| formula | symmetry | functional | remark | result |
|---|---|---|---|---|
| MnO6Sc2Si | P21/c, no. 14 | ML-r2SCAN+U and HSE06 | - | static dielectric constant 19.1 |
| In0.9375Ga0.0625As/AlAs0.4375Sb0.5625 heterostructure, (001) orientation, at the in-plane lattice constant of GaSb | - | ML-HSE06 + SOC | this method failed a lab check | hole barrier from the first layer into the second -0.03 eV |
| Al4As5In(210) surface | I-4, no. 82 | ML-r2SCAN | - | ionization energy 5.54 eV |
| melt-quenched amorphous Si–P–O–N (29 at.% Si, 9.2 at.% P, 23.5 at.% O and 38.3 at.% N) | - | ML-r2SCAN+rVV10 | a learned potential made the glass | formation energy -1.57 eV/atom |
| Ca5FLa3 | I4/mcm, no. 140 | ML-r2SCAN+rVV10 | - | estimated band gap 0.00 eV |
| amorphous La63Hf28Si9 oxide | - | ML-r2SCAN+rVV10 | a learned potential made the glass | density 6.81 g/cm³ |
| a-ZrO2 covered by AlBa, interfacial oxygen 4.5 nm⁻² | - | ML-r2SCAN | a learned potential made the glass; this method failed a lab check | effective work function 3.50 eV |
| Ca(001) coating on Ni2B(101) | - | ML-r2SCAN+rVV10 | this method failed a lab check | work of separation 2.59 J/m² |